amorphous Ti72Ge18Sr10 oxide; ML-DFT (r2SCAN) (remark: a learned potential made the glass); ε(0): 21.4
C2HAgN4O2 (space group P21/c), Nb on O's site; ML-hybrid DFT (HSE06) (remark: further charges may be stable); ε(1-/0) − Ev: 2.23 eV
calcium silver telluride CaAg4Te3 (space group P4/mmm, no. 123); ML-hybrid DFT (HSE06); estimated band gap: 0.62 eV
amorphous Ti73Mg27 oxide; ML-r²SCAN+rVV10 (remark: a learned potential made the glass); Young's modulus E: 124 GPa
RhMo3Te2Se4S2 (space group P3m1, no. 156); ML-r²SCAN+rVV10; estimated band gap: 0.00 eV
CaMn2Ni10 intermetallic (space group Fmmm, no. 69); ML-DFT (r2SCAN); shear modulus μ: 73 GPa
ErAs on a Ga2AsSb (001) substrate; ML-DFT (r2SCAN); interface energy per unit area: 0.88 J m⁻²
titanium iridium silicide Ti2Ir5Si (space group Pbam, no. 55); ML-DFT (r2SCAN); ΔHf: -0.91 eV atom⁻¹